A fitted model's guesses (not simulated directly):

Task: estimate the ML-HSE06 on a learned potential's paths result for vacancy-mediated O self-diffusion in nickel(II) metavanadate (C2/m) (ion charge: -2, path: the easiest).
Answer: E_mig 0.42 eV

Q: What does ML-r2SCAN give for Tb2Fe2Ge2C (C2/m)?
A: The shear elastic modulus is 65 GPa.

Task: estimate the ML-HSE06+SOC result for the InxGa1−xAs (x = 0.125)/InxGa1−xP (x = 0.75) heterojunction on a (110) Ge substrate (remark: this method failed a lab check).
Answer: valence band step from In0.75Ga0.25P to In0.125Ga0.875As 0.41 eV

Task: estimate the ML-r2SCAN result for GdHg2Sn (Fm-3m).
Answer: E_form -0.41 eV/atom

Task: estimate the ML-r2SCAN result for a dilute Sc dopant in hafnium metal (P63/mmc).
Answer: solution energy referenced to the solute's elemental chemical potential 0.02 eV

Task: estimate the ML-r2SCAN result for Ga3PSe3 (Cc).
Answer: predicted VBM–CBM gap 1.24 eV

Q: What does ML-r2SCAN give for NaCrPt18Au2(115) (Fmmm)?
A: The WF is 5.27 eV.

Task: estimate the ML-r2SCAN result for Ba6SrCa8 (R-3).
Answer: shear elastic modulus 6.0 GPa

Task: estimate the ML-r2SCAN+rVV10 with HSE06 band edges result for P42/ncm AuI(001) on P63mc InN(10-10).
Answer: valence band step from InN to AuI 0.43 eV

Task: estimate the ML-r2SCAN result for amorphous Y41Si30Zr29 oxide (remark: a learned potential made the glass).
Answer: static dielectric constant 14.9

Q: What does ML-r2SCAN+U give for Sn8O15 (P-1) (remark: without LO-TO splitting)?
A: The highest optical phonon frequency at Γ is 759 cm-1.

Q: What does ML-r2SCAN+rVV10 give for CdPdCoF7 (P-1)?
A: The E_form is -2.02 eV/atom.

Task: estimate the ML-r2SCAN result for SrInNb2O6 (Fm-3m).
Answer: shear elastic modulus 89 GPa

Task: estimate the ML-r2SCAN+rVV10 result for C4H16I4N2O2Pb (P21/c).
Answer: hole effective mass 0.44 mₑ

Task: estimate the ML-r2SCAN result for the (103) surface of Lu2TiGa (I4/mmm).
Answer: surface energy γ 1.39 J/m²

Task: estimate the ML-r2SCAN result for ordered Ta0.25Nb0.75(111) (Fm-3m).
Answer: WF 3.79 eV

Q: What does ML-r2SCAN give for CuAl2O4 (I-4)?
A: The K0 is 110 GPa.

Q: What does ML-HSE06+SOC give for the ZnxCd1−xSe (x = 0.5)/ZnxMg1−xTe (x = 0.3125) heterojunction on a (001) MgS0.25Te0.75 substrate (remark: this method failed a lab check)?
A: The conduction band step from Zn0.5Cd0.5Se to Zn0.3125Mg0.6875Te is 1.35 eV.

Q: What does ML-r2SCAN+U give for the Bi–La antisite pair in BiLaO3 (R3c) (charge: 0)?
A: The antisite pair formation energy (nearby sites) is 0.53 eV.

Task: estimate the ML-r2SCAN result for LaTa9Ti3Co3Au5 (C2/m).
Answer: predicted VBM–CBM gap 0.00 eV

Q: What does ML-r2SCAN+rVV10 with HSE06 band edges give for Pnnm FeSe2(010) on top of P-3m1 SrMg2N2(0001)?
A: The valence band step from SrMg2N2 to FeSe2 is -0.24 eV.

Q: What does ML-r2SCAN give for YGa3N4(010) (Cm)?
A: The valence band maximum below the vacuum level is 4.33 eV.

Q: What does ML-r2SCAN give for ordered Mg0.25Zn0.75S (P-43m)?
A: The static dielectric constant κ is 8.0.

Task: estimate the ML model of the study of adsorption in HSE06+D4 (starting from r2SCAN's structures) result for Hg2GeO4(010) (Pnma).
Answer: NH3 adsorption energy (HSE06+D4) -1.07 eV

Q: What does ML-r2SCAN give for the (100) surface of Ba2Bi2O7 (Imma)?
A: The valence band maximum below the vacuum level is 5.44 eV.

Task: estimate the ML-r2SCAN and r2SCAN+rVV10 result for YSiSe3S (P-1).
Answer: electronic dielectric constant 5.95

Q: What does ML-r2SCAN+rVV10 give for GaAl6Sb7 (P63)?
A: The predicted VBM–CBM gap is 1.21 eV.

Q: What does ML-HSE06 give for the (10-2) surface of Sr2AuF7 (P21/c) (from the bulk band edges)?
A: The valence band maximum below the vacuum level is 9.12 eV.

Task: estimate the ML-RPBE result for Y5Te7(12-1) (P-1).
Answer: ΔE_ads(OH) at the RPBE level -1.21 eV

Task: estimate the ML-r2SCAN result for Zr4Co2C(111) (Fd-3m).
Answer: WF 3.52 eV

Q: What does ML-r2SCAN and r2SCAN+rVV10 give for ordered MgSe0.4S0.6 (I4/mcm)?
A: The electronic dielectric constant is 5.30.

Q: What does ML-r2SCAN+rVV10 give for amorphous Ni64Al36 oxide (remark: a learned potential made the glass)?
A: The elastic modulus is 123 GPa.